Machine-learning estimates, not calculations

crystal  system  method  remark  (2+/0) charge transition level below the CBM [eV]
gallium nitride GaN  complex of an interstitial nickel atom and an interstitial beryllium atom  ML-DFT-HSE06  shallow levels aren't counted  0.2